Estimates from a network trained on simulations for possibly hypothetical materials (not simulated directly)

| crystal | theory | remark | Schottky barrier to the conduction band [eV] |
|---|---|---|---|
| Cu3Au(111) on Y2O3(110) (bixbyite structure) | ML-r2SCAN+rVV10 with HSE06 band edges | - | 2.62 |
| film of bcc Cs(110) on cubic InSb(100) | ML-r2SCAN+rVV10 with HSE06 band edges | this method failed a lab check | -0.38 |